Machine-learning estimates, not calculations

We ran estimated HSE06 on the I_O-Zr_Hf complex in monoclinic HfO2 (P21/c) (remark: shallow levels aren't counted) and found that its transition level below conduction band (-1/-2) is 0.16 eV.
When P at a B site beside a Na_B substitution in cubic BN is calculated with ML-estimated HSE06, the fixed-charge binding energy (q = +1) is 2 eV.
We ran estimated HSE06 on As atom at an interstitial site in the 0 charge state in α-quartz SiO2 and found that its energy barrier for diffusion (excluding formation) is 0.67 eV.
When the first-neighbour pair formed by Mg on the In sublattice and the Cd-on-Ga substitution in crystalline InGaZnO4, with Ga and Zn ordered in rows is calculated with estimated HSE06, the binding energy (positive if they attract) (Cd_Ga(-1) + Mg_In(-1) → Cd_Ga–Mg_In(-2)) is -0.3 eV.
When C substituting for Al next to Na on the Al site in α-Al2O3 (R-3c) is calculated with estimated HSE06, the binding energy (positive if they attract) (C_Al(+1) + Na_Al(+1) → C_Al–Na_Al(+2)) is 1.42 eV.
We ran surrogate HSE06 on the Be_Ge-Ta_Ge pair in hexagonal GeO2 and found that its binding energy (positive if they attract) (Fermi level at mid-gap) is 1.84 eV.
We ran estimated HSE06 on Nb substituting for Al next to an extra, interstitial Ni atom in wurtzite AlN (remark: shallow levels aren't counted) and found that its +4/+3 level relative to the VBM is 0.33 eV.
When the first-neighbour pair formed by the Be-on-Ti substitution and La at a site normally held by Ti in anatase TiO2 is calculated with ML-estimated HSE06, the binding energy (positive if they attract) (Be_Ti(0) + La_Ti(-1) → Be_Ti–La_Ti(-1)) is 1.24 eV.
We ran ML-predicted r2SCAN on Cu migration by the interstitial mechanism in Sc2O3 (Ia-3) (bixbyite, charge +1) and found that its diffusion barrier is 0.89 eV.
When Au on Si's site next to interstitial K in Si-I is calculated with ML-predicted HSE06, the binding energy at E_F = mid-gap is 0.6 eV.
We ran estimated HSE06 on Hf on Ga's site next to interstitial Cu in zinc-blende GaSb and found that its binding energy for E_F pinned at mid-gap is -0.13 eV.
When a single N interstitial next to an extra F atom between lattice sites in wurtzite GaN is calculated with ML-estimated HSE06 (remark: shallow levels aren't counted), the (+2/+1) level measured from the valence band maximum is 0.94 eV.